Estimated by a model fitted to DFT

The nickel-iron pair (Ni_{i}–Fe_{Hf}) in monoclinic HfO2 was studied in ML-predicted hybrid DFT (HSE06), where its binding energy (positive if they attract) (between neutral defects) equals 3.25 eV. Within ML-hybrid DFT (HSE06), the rhenium-fluorine pair (Re_{Al}–F_{O}) in rhombohedral AlLaO3 (R-3c) is found to have a binding energy (positive if they attract) (F_O(+1) + Re_Al(+1) → F_O–Re_Al(+2)) of -0.1 eV. Within ML-predicted hybrid DFT (HSE06), the fluorine-carbon pair (F_{O}–C_{O}) in hexagonal La2O3 (P-3m1) is found to have a binding energy (positive if they attract) (C_O(-2) + F_O(+1) → C_O–F_O(-1)) of 0.46 eV. Within ML-estimated hybrid DFT (HSE06), N on As's site next to interstitial vanadium (V, which isn't a vacancy) in zinc-blende GaAs (F-43m) is found to have a binding energy (positive if they attract) (between neutral defects) of 0.5 eV.